Surrogate-model predictions

We ran surrogate DFT-r2SCAN on vacancy-mediated vanadium diffusion on the C sublattice in C in Fd-3m, No. 227 (diamond-cubic, +2 charge state) and found that its migration barrier is 8.47 eV.